NiTiSrP₂ (No. 119); ML-DFT (r2SCAN); modulus of rigidity (G): 39 GPa